Output of a DFT surrogate for real and hypothetical materials (not simulated directly)

When tetragonal CsTl₂PaF₈ (space group I4̄m2) is calculated with ML-r2SCAN shifted to the HSE06 gap, the refractive index at 589 nm (across c) is 1.69.